Crystal & Functional & Remark & Electron Schottky barrier [eV] \\
\hline
P6/mmm YSi2(10-10) on P4mm PbTiO3(100) & ML-r2SCAN+rVV10 with HSE06 band edges & this method failed a lab check & 0.5 \\
monoclinic Pt6Si5 (001) on orthorhombic KO (110) & ML-r2SCAN+rVV10 with HSE06 band edges & this method failed a lab check & 2.2 \\
hexagonal Tb (0001) on cubic CaO (100) & ML-r2SCAN+rVV10 with HSE06 band edges & this method failed a lab check; 4f levels left out & 0.8 \\
face-centered cubic Al (111) on tetragonal YPO4 (110) & ML-r2SCAN+rVV10 with HSE06 band edges & this method failed a lab check & 2.4 \\
3C-Ag (110) on orthorhombic Bi2SiO5 (100) & ML-r2SCAN+rVV10 with HSE06 band edges & this method failed a lab check & 0.8 \\
tetragonal Ti5Si4 (001) on t-ZrO2 (001) & ML-r2SCAN+rVV10 with HSE06 band edges & this method failed a lab check & 1.1 \\
L12 TmIn3 (110) on orthorhombic SrHfO3 (001) & ML-r2SCAN+rVV10 with HSE06 band edges & this method failed a lab check; 4f levels left out & 1.3 \\
monoclinic CuAl (11-2) on orthorhombic SrGa2Te4 (010) & ML-r2SCAN+rVV10 with HSE06 band edges & this method failed a lab check & -0.1 \\
Mn5Si3-type Ti5Si3 (10-11) on monoclinic Gd3BiO3 (100) & ML-r2SCAN+rVV10 with HSE06 band edges & this method failed a lab check; 4f levels left out & 0.8 \\
tetragonal Nb4O5 (100) on orthorhombic perovskite NdScO3 (101) & ML-r2SCAN+rVV10 with HSE06 band edges & this method failed a lab check; 4f levels left out & 2.3 \\
α-Ti3AlC2 (0001) on orthorhombic MgGeN2 (100) & ML-r2SCAN+rVV10 with HSE06 band edges & this method failed a lab check & 1.4 \\
α-Ga (001) on rhombohedral GeTe (11-20) & ML-r2SCAN+rVV10 with HSE06 band edges & this method failed a lab check & 0.6 \\
Cmcm CrB(010) on P6/mmm Li3N(10-10) & ML-r2SCAN+rVV10 with HSE06 band edges & this method failed a lab check & 0.0 \\
cubic LuS (100) on trigonal SrMg2As2 (0001), lattice match 4 & ML-r2SCAN+rVV10 with HSE06 band edges & this method failed a lab check & 0.3 \\
tetragonal TaAs (001) on orthorhombic perovskite LaCrO3 (001) & ML-r2SCAN+rVV10 with HSE06 band edges & this method failed a lab check & 1.6 \\
Fd-3m YRh2(110) on P21 Te2O5(001) & ML-r2SCAN+rVV10 with HSE06 band edges & this method failed a lab check & 0.5 \\
3C-Ag (100) on rock-salt NiO (100) & ML-r2SCAN+rVV10 with HSE06 band edges & this method failed a lab check & 2.5 \\
cubic TiN (100) on ferroelectric orthorhombic HfO2 (100), lattice match 4 & ML-r2SCAN+rVV10 with HSE06 band edges & this method failed a lab check & 1.5 \\
tetragonal HfSiS (001) on cubic ZnTe (100) & ML-r2SCAN+rVV10 with HSE06 band edges & this method failed a lab check & 2.0 \\
α-Ti3AlC2 (0001) on monoclinic Al2O3 (100) & ML-r2SCAN+rVV10 with HSE06 band edges & this method failed a lab check & 1.4 \\
rhombohedral Sb (0001) on hexagonal InN (0001)A & ML-r2SCAN+rVV10 with HSE06 band edges & this method failed a lab check & -0.8 \\
Pm-3m PrHg(110) on Pbcn AlTaO4(010) & ML-r2SCAN+rVV10 with HSE06 band edges & this method failed a lab check; 4f levels left out & 0.5 \\
tetragonal MoSi2 (001) on cubic GaAs (110) & ML-r2SCAN+rVV10 with HSE06 band edges & this method failed a lab check & 0.7 \\
cubic TiC (100) on TiO2 (112) (I41/amd) & ML-r2SCAN+rVV10 with HSE06 band edges & this method failed a lab check & 0.4 \\
tetragonal YSi2 (001) on cubic BaZrO3 (100) & ML-r2SCAN+rVV10 with HSE06 band edges & this method failed a lab check & 1.2 \\
tetragonal CuAu (110) on tetragonal NiSi3P4 (102) & ML-r2SCAN+rVV10 with HSE06 band edges & this method failed a lab check & 0.5 \\
cubic SrMg (111) on cubic BaO (100), lattice match 2 & ML-r2SCAN+rVV10 with HSE06 band edges & this method failed a lab check & 0.2 \\
face-centered cubic Rh (111) on antifluorite K2Te (111), lattice match 2 & ML-r2SCAN+rVV10 with HSE06 band edges & this method failed a lab check & 0.2 \\
Pnnm CuSe2(010) on Fm-3m K2Te(111) & ML-r2SCAN+rVV10 with HSE06 band edges & this method failed a lab check & 2.5 \\
cubic Fe4N (110) on monoclinic HfO2 (11-1) & ML-r2SCAN+rVV10 with HSE06 band edges & this method failed a lab check & 1.8 \\
Fd-3m SrPd2(100) on Fd-3m MgAl2O4(110) & ML-r2SCAN+rVV10 with HSE06 band edges & this method failed a lab check & 3.0 \\
cubic MgAg (110) on trigonal TiS2 (0001) & ML-r2SCAN+rVV10 with HSE06 band edges & this method failed a lab check & 0.2 \\